Output of a DFT surrogate for materials that may not exist (not calculations).

With ML-r²SCAN+rVV10, we obtain for monolayer HfSe<sub>2</sub>/NbSe<sub>2</sub> a W<sub>ad</sub> (unrelaxed) of 0.3 J m-2. With ML-r²SCAN+rVV10, we obtain for monolayer MoSSe (Se side down)/Hf(0001) a W<sub>ad</sub> (unrelaxed) of 2.1 J m-2. With ML-r²SCAN+rVV10, we obtain for monolayer GaSe on Hf(0001) a W<sub>ad</sub> (unrelaxed) of 4.3 J m-2. Calculations on monolayer SnS2 on Ta(111) with ML-r²SCAN+rVV10 yield a W<sub>ad</sub> (unrelaxed) of 8.9 J m-2. Calculations on monolayer BiOCl on ZrC(100) with ML-r²SCAN+rVV10 yield a W<sub>ad</sub> (unrelaxed) of 0.4 J m-2. With ML-r²SCAN+rVV10, we obtain for monolayer α-In<sub>2</sub>Se<sub>3</sub> (octahedral In down)/Au(111) a W<sub>ad</sub> (unrelaxed) of 0.7 J m-2. Calculations on monolayer WSSe (Se side down) on NiSi2(111) with ML-r²SCAN+rVV10 yield a W<sub>ad</sub> (unrelaxed) of 0.4 J m-2. Calculations on monolayer ZrS<sub>3</sub>/RuAl(110) with ML-r²SCAN+rVV10 yield a W<sub>ad</sub> (unrelaxed) of 3.3 J m-2. With ML-r²SCAN+rVV10, we obtain for monolayer MoTe<sub>2</sub>/NiTe<sub>2</sub> a W<sub>ad</sub> (unrelaxed) of 0.3 J m-2. Calculations on monolayer ZrSe<sub>2</sub>/Cu(110) with ML-r²SCAN+rVV10 yield a W<sub>ad</sub> (unrelaxed) of 1.1 J m-2. With ML-r²SCAN+rVV10, we obtain for monolayer SnS2 on ZrSiTe a W<sub>ad</sub> (unrelaxed) of 0.2 J m-2. Calculations on monolayer InSe/Pb(100) with ML-r²SCAN+rVV10 yield a W<sub>ad</sub> (unrelaxed) of 0.3 J m-2. Calculations on monolayer HfS<sub>2</sub>/Ru(10-11) with ML-r²SCAN+rVV10 yield a W<sub>ad</sub> (unrelaxed) of 1.9 J m-2. Calculations on monolayer WSi2N4 on Ni(100) with ML-r²SCAN+rVV10 yield a W<sub>ad</sub> (unrelaxed) of 0.8 J m-2. Calculations on monolayer SnSe/Mo(110) with ML-r²SCAN+rVV10 yield a W<sub>ad</sub> (unrelaxed) of 3.8 J m-2. With ML-r²SCAN+rVV10, we obtain for monolayer PbI<sub>2</sub>/Ca<sub>2</sub>N a W<sub>ad</sub> (unrelaxed) of 2.6 J m-2. With ML-r²SCAN+rVV10, we obtain for monolayer PtTe<sub>2</sub>/As(0001) a W<sub>ad</sub> (unrelaxed) of 0.3 J m-2. With ML-r²SCAN+rVV10, we obtain for monolayer HfS<sub>2</sub>/Sn(101) a W<sub>ad</sub> (unrelaxed) of 0.4 J m-2. With ML-r²SCAN+rVV10, we obtain for monolayer HfSe<sub>2</sub>/TiN(100) a W<sub>ad</sub> (unrelaxed) of 0.9 J m-2. With ML-r²SCAN+rVV10, we obtain for monolayer α-In<sub>2</sub>Se<sub>3</sub> (tetrahedral In down)/Rh(100) a W<sub>ad</sub> (unrelaxed) of 3.2 J m-2. Calculations on monolayer BiOCl on ZrSiTe with ML-r²SCAN+rVV10 yield a W<sub>ad</sub> (unrelaxed) of 0.2 J m-2. With ML-r²SCAN+rVV10, we obtain for monolayer α-In<sub>2</sub>Se<sub>3</sub> (octahedral In down)/Ir(111) a W<sub>ad</sub> (unrelaxed) of 1.6 J m-2. With ML-r²SCAN+rVV10, we obtain for monolayer InSe on ZrSiSe a W<sub>ad</sub> (unrelaxed) of 0.3 J m-2. With ML-r²SCAN+rVV10, we obtain for monolayer ZrS<sub>2</sub>/NbN(100) a W<sub>ad</sub> (unrelaxed) of 1.7 J m-2.